# Properties predicted by machine learning for materials that may not exist (not calculations)

| Formula | Symmetry | System | Method | Remark | Result |
|---|---|---|---|---|---|
| β-AlInₓGa₁₋ₓO₃ (x = 0.25)/β-Ga₂O₃ heterojunction, coherently strained to (010)-oriented β-Al₀.₂₅In₀.₂₅Ga₁.₅O₃ | - | - | an ML model of a dielectric-dependent hybrid+SOC | this method failed a lab check | electron barrier from the first layer into the second -0.62 eV |
| Ag₆NbTaS₈ | P1 | - | ML-r²SCAN | - | estimated band gap 1.58 eV |
| CuPt₂Li₆ | P6/mmm | - | ML-r²SCAN | - | estimated band gap 0.00 eV |
| Mg2Si2C2O3 | P-3m1 | (0001) surface | ML-r²SCAN | - | ionization energy 3.98 eV |
| Cd₂CuBS₄ | I-4 | (100) surface plane, from the bulk band edges | ML-r²SCAN | - | ionization energy 5.41 eV |
| MoLi₆N₄ | P4₂/nmc | - | ML-r²SCAN | - | static dielectric constant 9.9 |
| Au₂In₂TiHfO₁₀ | P2₁/m | - | ML-r²SCAN | - | shear modulus 57 GPa |
| O₄H₁₀FeBrN₂ | C2/m | - | ML-HSE06 | - | estimated band gap 3.42 eV |
| Cs2NbAsPbS5 | P63/mmc | - | ML-r2SCAN+rVV10 | - | estimated band gap 0.80 eV |
| AuBiTe | C2/m | - | ML-r²SCAN | - | phonon-limited resistivity at 300 K 58 μΩ cm |
| In₀.₇₅Ga₀.₂₅As₀.₁₈₇₅P₀.₈₁₂₅/In₀.₁₂₅Al₀.₁₈₇₅Ga₀.₆₈₇₅As heterojunction, coherently strained to (001)-oriented GaAs | - | - | ML-HSE06+SOC | this method failed a lab check | hole barrier from the first layer into the second -0.19 eV |
| aluminum oxyfluoride (AlOF) | P4₂/m | T/K = 300 | ML-r2SCAN+U | - | isotopically pure lattice thermal conductivity 13.7 W/(m K) |
| TaDyB₄ | P6/mmm | B–Ta antisite pair, charge: 0 | ML-r²SCAN | - | energy to exchange two nearby atoms 10.91 eV |
| Rh | Fm-3m | dilute Si solute | ML-r²SCAN | - | heat of solution from its element -1.57 eV |
| P-31m SrSb2O6(11-20) on R-3m CsICl2(11-20), fit 3 | - | - | ML-r2SCAN+rVV10 with HSE06 band edges | - | valence offset (film less substrate) -1.77 eV |
| Cr₄YAgO₁₄ | I4 | Ag–Y antisite pair, charge: 0 | ML-r²SCAN | - | energy to exchange two nearby atoms 0.78 eV |
| melt-quenched amorphous Sr–Si–O–N (26.5 at.% Sr, 19.2 at.% Si, 33.1 at.% O and 21.2 at.% N) | - | - | ML-r²SCAN | a learned potential made the glass | estimated gap with tail states 2.40 eV |
| melt-quenched amorphous Al–Si–O–N (34.1 at.% Al, 9.6 at.% Si, 28.1 at.% O and 28.1 at.% N) | - | - | ML-r²SCAN | a learned potential made the glass | static dielectric constant 9.2 |
| Ga₃C₂ | C2/m | - | ML-r²SCAN | - | formation energy 0.10 eV/atom |
| Cu2CdSiTe3S | Cm | - | ML-r2SCANh | - | electronic permittivity 8.5 |
| V₇Be₆Li₂₁O₃₄ | Pna2₁ | - | ML-HSE06 | - | estimated band gap 5.05 eV |
| 1L-SnO/Pt(110) | - | - | ML-r2SCAN+rVV10 with HSE06 band edges | this method failed a lab check | electron barrier 2.16 eV |
| YVF7 | P21/c | V and Y on each other's sites, charge: 0 | ML-r2SCAN+U | - | energy to exchange two nearby atoms 2.27 eV |
| Nb₃Pt electrode on amorphous HfO₂, with 4.5 O/nm² at the interface | - | - | ML-r²SCAN | a learned potential made the glass | unrelaxed work of separation 3.44 J/m² |
| Sn₆K₂O₁₃ | C2/m | nitrogen substituting for oxygen, in the growth regime where the defect forms most readily | ML-r2SCAN with HSE06 band edges | further charges may be stable | formation energy with Fermi level in mid gap 2.92 eV |
| SnCdNa₂Se₄ | I-4 | - | ML-HSE06 | - | formation energy -0.85 eV/atom |
| Ca2Y2Au3 | R-3m | Y and Ca on each other's sites, charge: 0 | ML-r²SCAN | - | energy to exchange two nearby atoms 0.06 eV |
| HfMnCu₂S₄ | P2₁/c | interstitial sulfur | ML-HSE06 | further charges may be stable | transition level above valence band (+1/0) 0.27 eV |
| AlZnLa₃S₇ | P6₃ | hydrogen at an interstitial site, in the growth regime where the defect forms most readily | ML-r2SCAN with HSE06 band edges | further charges may be stable | formation energy with Fermi level in mid gap 1.48 eV |
| Mg₂Zr | Fd-3m | (311) surface plane | ML-RPBE | - | adsorption energy of CH3 by RPBE 0.19 eV |
| La3BiO6 | P21/c | - | ML-GW (G₀W₀@r2SCAN) | - | estimated band gap 4.34 eV |
| 1L-phosphorene/PdTe₂ | - | - | ML-r2SCAN+rVV10 | - | unrelaxed work of separation 0.33 J/m² |